Calculated results with some random noise added

{"formula": "ferroelectric orthorhombic HfO2", "case": "(Sc_{Hf}–Y_{Hf}) defect complex", "xc": "approximate HSE06 hybrid DFT", "remark": "the host may rearrange around Sc_Hf–Y_Hf(0)", "binding energy of the complex (neutral pair from neutral constituents, positive means attraction) [eV]": -0.19}